Estimates, from a fitted model

Columns: ML-estimated enthalpy of formation [eV/atom]; ML-estimated bulk modulus [gigapascals]; ML-estimated volume per atom V₀ [Å³]
FeAg: 0.25 113 14.9
niobium germanide (NbGe): -0.48 171 16.6
CaCl₆Ru: -1.4 12.5 26
SrSb13: -0.15 38.1 31
K-Ti compound K₄Ti₉: 0.12 26.1 29
LuSeF: -3.0 70 21
lutetium cadmium cobalt oxide (LuCd₀.₀₈Co₀.₉₂O₂.₉₆₈): -2.6 207 10.3
Zr0.67La0.33O1.926: -3.8 152 13.4
NH₄Ga(SO₄)₂: -1.3 35.0 10.0
lanthanum phosphide (La₄P₃): -1.5 78 27
gallium iodide (GaI): -0.43 19.9 33
ScBr3: -2.0 15.5 30
zinc molybdenum lead oxide (Zn₂Mo₅Pb₃O₂₀): -1.8 67 14.0
O0.08Pd0.92: -0.07 193 14.3
Br₄PdRb₂: -1.4 12.1 37
Ti₈Si₇Ge₂C: -0.71 150 14.5